# Neural-network predictions for real and hypothetical materials

Calculations on a substitutional boron impurity at the carbon site (B<sub>C</sub>) in monoclinic C<sub>4</sub>H<sub>12</sub>N<sub>2</sub>NiO<sub>6</sub>S<sub>2</sub> in P2<sub>1</sub>/c (at the allowed chemical potentials that minimize its formation energy) with ML-r2SCAN with HSE06 band edges (remark: further charges may be stable) yield a defect formation energy at mid-gap of 2.51 eV.
With ML-r2SCAN with HSE06 band edges, we obtain for a substitutional iron impurity at the tin site (Fe<sub>Sn</sub>) in cubic SnCa<sub>6</sub>O<sub>8</sub> in Fm-3m (at the allowed chemical potentials that minimize its formation energy) (remark: further charges may be stable) a defect formation energy at mid-gap of 0.58 eV.